| Compound | Space group | Method | Remark | Highest optical phonon frequency at Γ [cm-1] |
|---|---|---|---|---|
| AuS₃ | Im3̄m, No. 229 | ML-r2SCAN+rVV10 | without LO-TO splitting | 382 |
| W₁₁MoO₃₆ | P1, No. 1 | ML-r2SCAN+rVV10 | without LO-TO splitting | 1115 |
| Na₃BiCa₂O₆ | C2/m, No. 12 | ML-DFT-r2SCAN | without LO-TO splitting | 531 |
| TlMnUS₃ | Cmcm, No. 63 | ML-DFT-r2SCAN | without LO-TO splitting | 321 |
| Pb3As2V6 | Fddd | ML-r2SCAN+rVV10 | without LO-TO splitting | 311 |
| Li₂₁Cu₇B₂Mo₇ | P6₃/mmc, No. 194 | ML-DFT-r2SCAN | without LO-TO splitting | 705 |
| CaMgPtS₃ | P1̄, No. 2 | ML-r2SCAN+rVV10 | without LO-TO splitting | 397 |
| Bi₂CdSe₄ | Pmma, No. 51 | ML-r2SCAN+rVV10 | without LO-TO splitting | 196 |